| formula | space group | case | functional | remark | result |
|---|---|---|---|---|---|
| SrO–Nb2O5–GeO2 glass (73.3 mol% SrO, 11.1 mol% Nb2O5, 15.6 mol% GeO2) | - | - | ML-r²SCAN with HSE06's shift | a learned potential made the glass; this method failed a lab check | predicted Tauc gap 4.68 eV |
| (20-21) C4Cr5P2 surface | P63/mmc | - | ML-r2SCAN | - | work function Φ 4.64 eV |
| (100) As2MoSe surface | Cmmm | - | ML-RPBE | - | RPBE-calculated nitrogen adsorption energy ΔE_N* 1.25 eV |
| (-111) barium carbonate surface | P-1 | from the bulk band edges | ML-r2SCAN | - | ionisation energy 5.57 eV |
| HP2RbS6 | C2/c | - | ML-r²SCAN+rVV10 | - | effective mass of holes 2.57 m_e |
| a-Al2O3 with a TiV overlayer, with 4.5 interfacial O atoms per nm² | - | - | ML-r2SCAN | a learned potential made the glass; this method failed a lab check | eWF 3.72 eV |
| Al11Ga6Pd4Zn9 | I4/mmm | - | ML-PBEsol | - | electrical resistivity at 300 K 16.3 μΩ cm |
| crystalline NbZrN2 on amorphous Al2O3 | - | - | ML-r2SCAN | a learned potential made the glass; this method failed a lab check | eWF 4.08 eV |
| tetragonal yttrium disilicide (001)/tetrairon nitride (100) | - | - | ML-r²SCAN+rVV10 | this method failed a lab check | interface separation energy 4.02 J/m^2 |
| Y2Zr4O11 | C2/c | (100) surface, from the bulk band edges | ML-r2SCAN | - | ionisation energy 6.40 eV |
| thorium dioxide (110)/yttrium antimonide (100) | - | - | ML-r²SCAN+rVV10 | this method failed a lab check | interface separation energy 1.01 J/m^2 |
| TlAgCu2F8 | I422 | - | ML-GW (G₀W₀@HSE06) | - | predicted band gap 3.38 eV |